Estimated by a model fitted to DFT

compound  space group  case  functional  remark  result
ferroelectric orthorhombic HfO2  -  Li on Hf's site next to P on Hf's site  ML-HSE06  shallow levels aren't counted  +1/0 thermodynamic level (from VBM) 1.05 eV
4H-SiC  P63mc  F_C substitutional defect next to F at a site normally held by C  ML-predicted HSE06  shallow levels aren't counted  +2/0 charge-state transition energy above the VBM 2.15 eV